Crystal  Theory  Remark  Mass density [g/cm³]
Fe–Zr–Si metallic glass (75 at.% Fe, 6 at.% Zr and 19 at.% Si)  ML-r2SCAN  a learned potential made the glass  6.99